Surrogate-model predictions (not first-principles results)

Calculations on a (010) slab of neodymium magnesium titanium sulfide (Nd2MgTiS6) (space group P21/c, No. 14) with ML-DFT-r2SCAN yield a specific surface energy of 0.68 J m⁻².

With ML-RPBE, we obtain for a (023) slab of Al7Cu8S7I2O13 (space group P-1, No. 2) a RPBE adsorption energy of H of -0.74 eV.

Calculations on a vacant S site (Va_S) in Ag2Ga2SeS3 (space group C2, No. 5) (optimal growth conditions for forming the defect) with ML-r2SCAN with HSE06 band edges (remark: further charges may be stable) yield a defect formation energy at mid-gap of 1.52 eV.

Calculations on the CdS0.1875Te0.8125/Zn0.1875Cd0.5Mg0.3125Te heterojunction, strained to CdTe (001) with ML-HSE06 + spin-orbit coupling (remark: this method failed a lab check) yield a VBM of CdS0.1875Te0.8125 relative to Zn0.1875Cd0.5Mg0.3125Te of 0.11 eV.

Calculations on Ag2PoS3 (space group Cc, No. 9) with ML-r2SCAN+rVV10 yield a K0 of 40.2 GPa.

Calculations on amorphous Zr61Ti23Ni16 with ML-DFT-r2SCAN (remark: a learned potential made the glass; the modulus is about 15% above a fully relaxed glass's) yield a Young's modulus E of 71 GPa.

Calculations on a (21-31) slab of indium aluminum titanium oxide (InAl2TiO6) (space group P63/m, No. 176) with ML-DFT-r2SCAN yield an ionization potential (IP) of 4.62 eV.

With ML-r2SCAN+rVV10, we obtain for a bilayer of YS3 (remark: this method failed a lab check) an interfacial work of separation of 0.328 J m⁻².

With ML-r2SCAN+rVV10, we obtain for Li2Bi4AtRuCl2F (space group P-1) a mh* of 1.29 m_0.

With ML-r2SCAN+U, we obtain for nickel iridium oxide (Ni37Ir2O40) (space group P-1, No. 2) (remark: without LO-TO splitting) a highest phonon wavenumber at q = 0 (without LO–TO splitting) of 589 cm-1.

With ML-DFT-r2SCAN, we obtain for amorphous Si34Zn29Sn20Fe17 oxide (remark: a learned potential made the glass) a static relative permittivity of 9.6.

With ML-DFT-r2SCAN, we obtain for amorphous La55Zr45 oxynitride with 49% N (remark: a learned potential made the glass) a static relative permittivity of 27.9.

With ML-r2SCAN+rVV10, we obtain for terbium lutetium zirconium oxide (TbLu3ZrO8) (space group Amm2, No. 38) (remark: without LO-TO splitting) a highest phonon wavenumber at q = 0 (without LO–TO splitting) of 687 cm-1.

Calculations on NiCd3 intermetallic (space group Pmmn, No. 59) with ML-DFT-r2SCAN yield a K0 of 88 GPa.

With ML-DFT-PBEsol, we obtain for a neutral vacant O site (Va_O) in K4Ru2H7P4O18 (space group P21/c, No. 14) (O-rich chemical potentials) a formation enthalpy of 3.34 eV.

Calculations on Ba2ZnGe2S7 (space group P21) with ML-HSE06+D3 yield a predicted Eg of 3.32 eV.